Read every value below as a machine-learned estimate of what the stated method would give, not as a calculation or measurement. Some random noise has been added.

Next is the Lu/SiGe(110) interface with a substitutional C atom (remark: an idealized interface), where ML-estimated r2SCAN puts the bulk-to-interface segregation energy at about -1.9 eV.
The segregation energy per atom (most stable interface position minus a position inside the semiconductor) for interstitial Sc at the buried interface of TaGe2-covered Ge(110) (remark: an idealized interface), according to ML-estimated r2SCAN, is about -3.1 eV.
Note on the Sn-on-Si substitution at the interface of La on Si(111) (remark: an idealized interface): segregation energy per dopant atom with ML-estimated r2SCAN is 0.04 eV.
As for Zr5Ge3 on Si(111) with Ga occupying one Si site at the interface (remark: an idealized interface), the segregation energy (minimum dopant energy over interface sites minus its energy within the semiconductor) with ML-estimated r2SCAN comes out at about -0.6 eV.
